Properties predicted by machine learning for materials that may not exist.

Calculations on orthorhombic Mn4FeSi12Os (space group Cmcm) with ML-r2SCAN meta-GGA yield a Drude plasma energy ħΩ_p of 1.29 eV.